ML-DFT-r2SCAN predicts that orthorhombic perovskite PZO (Pbam, orthorhombic) has an ε∞ (r2SCAN) of 5.63. ML-DFT-r2SCAN predicts that Cr2MnAg2S6 (C2/m, monoclinic) has an E_f of -0.74 eV atom⁻¹. ML-HSE06, on the structure from r²SCAN+rVV10 predicts that Ba3P2Se8 (P21/c) has a clamped-ion dielectric permittivity ε(∞) of 5.50. ML-DFT-r2SCAN predicts that Pd9Ni9Sc2Mg4 (P31m, trigonal) has an E_f of -0.36 eV atom⁻¹.